Surrogate-model predictions for materials that may not exist

When Ag5Sb4Al2 in P2/m is calculated with ML-r2SCAN, the imaginary part of the dielectric constant due to interband transitions at 2 eV is 23.
We ran ML-r2SCAN on CaLa3Ge8 in R3m and found that its imaginary part of the dielectric constant due to interband transitions at 2 eV is 20.
We ran ML-r2SCAN on LiTlGe in F-43m and found that its imaginary part of the dielectric constant due to interband transitions at 2 eV is 18.
We ran ML-r2SCAN on Mg5Ag in Amm2 and found that its imaginary part of the dielectric constant due to interband transitions at 2 eV is 13.
We ran ML-r²SCAN+U on Er3Ti2Ni3O12 in Pc and found that its imaginary part of the dielectric constant due to interband transitions at 2 eV is 1.1.
When CaCu2Ga in Pmmn is calculated with ML-r2SCAN, the imaginary part of the dielectric constant due to interband transitions at 2 eV is 11.
We ran ML-r2SCAN on ZrIrTa in I4mm and found that its imaginary part of the dielectric constant due to interband transitions at 2 eV is 26.
When Mg10Zn3Au3 in P-62m is calculated with ML-r2SCAN, the imaginary part of the dielectric constant due to interband transitions at 2 eV is 16.
We ran ML-r2SCAN on Si3Ti in Imm2 and found that its imaginary part of the dielectric constant due to interband transitions at 2 eV is 26.
We ran ML-r2SCAN on SrNiCa11 in C2/m and found that its imaginary part of the dielectric constant due to interband transitions at 2 eV is 4.9.
We ran ML-r2SCAN on Pd3Sn2 in C2/m and found that its imaginary part of the dielectric constant due to interband transitions at 2 eV is 15.
When SrLa4Y3S8 in R-3m is calculated with ML-r²SCAN+rVV10, the imaginary part of the dielectric constant due to interband transitions at 2 eV is 2.1.